| Compound | Space group | Theory | Result |
|---|---|---|---|
| La$_{2}$AgAu$_{4}$ | Pmma, No. 51 | ML-r2SCAN | heat of formation -0.7 eV atom⁻¹ |
| Ru$_{3}$FePd$_{2}$Al$_{3}$ | P-62m, No. 189 | ML-r2SCAN | bulk modulus B$_{0}$ 199 GPa |